Values estimated by a neural network (not first-principles results)

crystal; space group; system; method; remark; result
K₄SrNp₃Sb₂N₁₁; Cc, monoclinic; -; ML-r²SCAN; -; cohesive energy per atom 4.4 eV/atom
YScSe3; C2/m; Co on Sc's site; ML-HSE06; further charges may be stable; trap depth Ec − Et (−1/0) 1.0 eV
SrMgCrNbO₆; Pc, monoclinic; -; ML-r2SCAN+U; -; stiffness coefficient c13 115 GPa
SmSiGe; P6₃mc, hexagonal; -; ML-r²SCAN; -; stiffness coefficient c11 114 GPa